Estimates, from a fitted model

For each compound: ML-estimated volume modulus [gigapascals]; ML-estimated formation enthalpy [eV/at.]
TbZrSn 76 -0.70
C2NiW 293 -0.03
V4Ge2S9 68 -0.9
tetragonal YPt$_3$C (No. 99) 183 -0.67
Ca$_4$Mn$_3$O$_{10}$ 166 -2.6
NaMn(CO$_3$)F 71 -2.1
P321 Ba4Mn2CoO9 101 -2.5
RbFeH$_4$ 20.9 -0.16
CsSi0.4Ge0.6B3O7 55 -2.6
Sr$_2$SiH$_2$O$_5$ 66 -2.7
NaOs2O6 160 -1.2
GdPt$_3$B$_{0.3465}$Co$_{0.0035}$ 189 -0.9
NaCaV0.4P0.6O4 74 -2.8
Mg2Ga10O17 170 -2.4
CuSi$_2$ 112 0.00
O$_3$Se$_{0.13}$S$_{0.87}$ 14.7 -1.1
Cu$_3$Se$_3$O$_{11}$ 54 -0.8
CoSiH$_6$O$_6$ 63 -1.5
V$_5$Ru$_3$ 242 -0.29
Ir2Se 151 0.02
TiCu$_2$O$_4$ 110 -1.9
SrCoO$_2$ 97 -2.2
cubic Co$_{1.09}$Mg$_{0.91}$SiO$_4$ (No. 227) 179 -2.6
Mg$_{0.98}$Cu$_{0.02}$Te 38.4 -1.1
W3Sb4.7S2.3 108 -0.24
NaPrS$_2$ 44.2 -2.1
Ga0.8487Mn0.0943O 131 -2.0
Re$_7$Rh$_3$ 334 -0.17
GaHg 45.3 -0.03
Y$_{2.85}$Dy$_{0.15}$Bi$_5$O$_{12}$ 75 -2.3
TiCr(InIr)$_2$ 169 -0.40
HfB$_2$Se$_5$ 28.4 -0.70